# Machine-learning estimates for known or invented materials (not first-principles results)

ML-r2SCAN+rVV10 with HSE06 band edges predicts that monoclinic Y2GeO5 (20-1) grown on cubic CsF (100) has a VBO (Y2GeO5 − CsF) of 1.66 eV.
ML-r2SCAN+rVV10 with HSE06 band edges predicts that cubic NaCl (110) grown on tetragonal BeF2 (110), lattice match 2 has a VBO (NaCl − BeF2) of 3.34 eV.
ML-r2SCAN+rVV10 with HSE06 band edges predicts that tetragonal SrHCl (001) grown on orthorhombic InGaN2 (100) [wurtzite (11-20)] has a VBO (SrHCl − InGaN2) of -1.43 eV.
ML-r2SCAN+rVV10 with HSE06 band edges predicts that rhombohedral Sb2Te3 (0001) grown on cubic ScPdSb (100) has a VBO (Sb2Te3 − ScPdSb) of -0.62 eV.
ML-r2SCAN+rVV10 with HSE06 band edges gives Pnma MoO3(100) on Fdd2 PtF4(100) a VBO (MoO3 − PtF4) of -0.08 eV.
ML-r2SCAN+rVV10 with HSE06 band edges gives tetragonal CdGeAs2 (101) grown on rhombohedral ZnGeO3 (0001) a VBO (CdGeAs2 − ZnGeO3) of 2.67 eV.
ML-r2SCAN+rVV10 with HSE06 band edges predicts that tetragonal KN3 (100) grown on hexagonal MoTe2 (0001) has a VBO (KN3 − MoTe2) of -1.08 eV.
ML-r2SCAN+rVV10 with HSE06 band edges gives rhombohedral RbDyO2 (0001) grown on cubic BaSnO3 (100) (remark: 4f levels left out) a VBO (RbDyO2 − BaSnO3) of 1.97 eV.
ML-r2SCAN+rVV10 with HSE06 band edges predicts that orthorhombic Ca2Al2O5 (010) grown on orthorhombic LaYO3 (100) has a VBO (Ca2Al2O5 − LaYO3) of 0.29 eV.
ML-r2SCAN+rVV10 with HSE06 band edges gives cubic AgI (111)B grown on hexagonal Ba4Ta2O9 (0001) a VBO (AgI − Ba4Ta2O9) of 0.97 eV.
ML-r2SCAN+rVV10 with HSE06 band edges predicts that orthorhombic BaMgF4 (010) grown on orthorhombic Ba3GeO (010) has a VBO (BaMgF4 − Ba3GeO) of -7.25 eV.
ML-r2SCAN+rVV10 with HSE06 band edges gives Pbcn CaNb2O6(010) on P3121 GeO2(10-10) a VBO (CaNb2O6 − GeO2) of 0.51 eV.
ML-r2SCAN+rVV10 with HSE06 band edges predicts that R-3c IrF3(10-14) on I-42d AgInSe2(110) has a VBO (IrF3 − AgInSe2) of -0.17 eV.
ML-r2SCAN+rVV10 with HSE06 band edges gives P42/nmc HfO2(100) on Ia-3 Ho2O3(110) (remark: 4f levels left out) a VBO (HfO2 − Ho2O3) of 0.22 eV.
ML-r2SCAN+rVV10 with HSE06 band edges gives P-4m2 AlGaAs2(100) [zincblende (110)] on I4mm Pb2ZrTiO6(110) [perovskite (100)] a VBO (AlGaAs2 − Pb2ZrTiO6) of 2.37 eV.
ML-r2SCAN+rVV10 with HSE06 band edges predicts that tetragonal HfO2 (001) grown on tetragonal BPO4 (100) has a VBO (HfO2 − BPO4) of 1.73 eV.
ML-r2SCAN+rVV10 with HSE06 band edges predicts that tetragonal AgAlTe2 (110) grown on hexagonal WSe2 (0001) has a VBO (AgAlTe2 − WSe2) of -0.40 eV.
ML-r2SCAN+rVV10 with HSE06 band edges predicts that orthorhombic YAlO3 (100) grown on orthorhombic Sr2Nb2O7 (010) has a VBO (YAlO3 − Sr2Nb2O7) of 0.54 eV.
ML-r2SCAN+rVV10 with HSE06 band edges predicts that tetragonal BaTiO3 (100) grown on orthorhombic Sr2Si (001) has a VBO (BaTiO3 − Sr2Si) of -3.16 eV.
ML-r2SCAN+rVV10 with HSE06 band edges predicts that SiO2 (100) [P41212] grown on cubic TiCoSb (110) has a VBO (SiO2 − TiCoSb) of -3.52 eV.
ML-r2SCAN+rVV10 with HSE06 band edges gives tetragonal MgF2 (110) grown on cubic KBr (100) a VBO (MgF2 − KBr) of -3.77 eV.
ML-r2SCAN+rVV10 with HSE06 band edges predicts that cubic InP (110) grown on tetragonal RbN3 (001) has a VBO (InP − RbN3) of 1.69 eV.
ML-r2SCAN+rVV10 with HSE06 band edges gives F-43m GaAs(110) on R-3m Ba2PCl(10-14) a VBO (GaAs − Ba2PCl) of 0.28 eV.
ML-r2SCAN+rVV10 with HSE06 band edges gives cubic CeO2 (111) grown on cubic RbF (100) a VBO (CeO2 − RbF) of 1.76 eV.
ML-r2SCAN+rVV10 with HSE06 band edges gives P-6m2 GaSe(0001) on Pm-3m Ca3SnO(110) a VBO (GaSe − Ca3SnO) of -1.86 eV.
ML-r2SCAN+rVV10 with HSE06 band edges predicts that tetragonal Bi2O2Se (103) grown on tetragonal ZnSnAs2 (110) has a VBO (Bi2O2Se − ZnSnAs2) of -0.92 eV.
ML-r2SCAN+rVV10 with HSE06 band edges predicts that orthorhombic CoAsS (120) grown on cubic GaP (110) has a VBO (CoAsS − GaP) of -0.22 eV.
ML-r2SCAN+rVV10 with HSE06 band edges predicts that orthorhombic SrV2O6 (101) grown on SiC (110) [F-43m] has a VBO (SrV2O6 − SiC) of -2.42 eV.
ML-r2SCAN+rVV10 with HSE06 band edges gives P-4m2 Ga2AsP(001) [zincblende (100)] on Fd-3m Si(100) a VBO (Ga2AsP − Si) of -0.15 eV.
ML-r2SCAN+rVV10 with HSE06 band edges gives orthorhombic La3TaO7 (110) grown on cubic BeO (110), lattice match 2 a VBO (La3TaO7 − BeO) of 1.64 eV.
ML-r2SCAN+rVV10 with HSE06 band edges gives hexagonal YSF (10-10) grown on GaSe (0001) [P63/mmc] a VBO (YSF − GaSe) of -1.67 eV.
ML-r2SCAN+rVV10 with HSE06 band edges gives trigonal Ge2As2Te5 (0001) grown on cubic InP (111)A, lattice match 3 a VBO (Ge2As2Te5 − InP) of -0.03 eV.